Crystal & Theory & Remark & Mass density ρm [g/cm^3] \\
\hline
amorphous Al₀.₆₇Si₀.₂₇Y₀.₀₆O₁.₂₅N₀.₂₆ & ML-r2SCAN+rVV10 & a learned potential made the glass & 3.1 \\
Mo₉₃Fe₇ glass & ML-r2SCAN & a learned potential made the glass & 9.8 \\
amorphous Al₂O₃-HfO₂-ZrO₂ (molar ratio 62.6:26:11.4) & ML-r2SCAN+rVV10 & a learned potential made the glass & 4.7 \\
amorphous B₂O₃–GeO₂–HfO₂–ZrO₂ (16.3 mol% B₂O₃, 30.2 mol% GeO₂, 27.9 mol% HfO₂, 25.6 mol% ZrO₂) & ML-r2SCAN+rVV10 & a learned potential made the glass & 5.3 \\